- GaBi5Si6O21 [C2, No. 5]: ML-r²SCAN mh* 2.38 mₑ
- C9H6O4Be [P2_1/c, No. 14]: ML-r2SCAN+rVV10 mh* 5.5 mₑ
- PuBiNa2Se4 [P2/m, No. 10]: ML-r2SCAN+rVV10 mh* 2.28 mₑ
- Li2GaGeO3N [Ama2]: an ML model of a calculation of effective masses (r2SCAN on HSE06's structure, without spin-orbit coupling) mean hole effective mass mh* 3.4 mₑ
- PbCs6Br8 [R-3, No. 148]: ML-r2SCAN+rVV10 mh* 15.4 mₑ
- TaSeO5 [P1, No. 1]: ML-r²SCAN mh* 4.4 mₑ
- TaKONCl5 [P2_1/m, No. 11]: ML-r2SCAN+rVV10 mh* 8.7 mₑ
- BaBeO2 [Fmmm]: ML-r2SCAN+U mh* 2.24 mₑ